formula  symmetry  method  resistivity × MFP along the best axis [×10⁻¹⁶ Ω m²]
Fe4Ni5Au  C2/m, monoclinic  ML-DFT-r2SCAN  8.8